Surrogate-model predictions for known or invented materials:

the BaTiO3/LaAlO3 interface, (001) orientation, at the in-plane lattice constant of Sr0.5Pb0.5Zr0.5Sn0.5O3 was studied in an ML model of a dielectric-dependent hybrid + SOC (remark: this method failed a lab check), where its hole barrier from the first layer into the second equals 0.19 eV.